Estimates, from a fitted model

# ML-estimated optical dielectric constant; ML-estimated bulk modulus B [gigapascals]
scandium bromide: 3.8, 15.5
Ba12As2Pd2O13: 4.5, 67
Cs5ZrCl9: 2.6, 13.5
K10Se2O11: 2.4, 34.2
EuIn2O4: 4.4, 151
Lu2FeTe4: 10, 43.0
CdFe2S4: 7.8, 49.3
BaNaBiO3: 4.2, 44.4
NaErBr4: 3.0, 16.1
Cd0.94Zn0.06O [Fm-3m, cubic]: 5.2, 149
MnPbF6: 3.3, 48.0
VBi0.6B0.4O4: 5.1, 75
copper(II) iodide [P-3m1, trigonal]: 7.1, 17.2
Li3Eu3Zn6Sb7: 14, 39.8
BaCr2Te4 [Fd-3m, cubic]: 10, 44.0
Zr(MoS4)2: 7.4, 25.5
Cs3As7Pb2O21: 3.1, 41.8
Ge2Sc2Te4S: 16, 39.0
Ag2Cr3AsSe8: 13, 63
ordered Si0.5Ge0.5HgAs2: 16, 76
Fe0.7In0.3N: 10, 134
CsFeS2O8: 2.9, 32.6
Er3TaS7: 7.8, 76
Ce2NiO5: 5.6, 158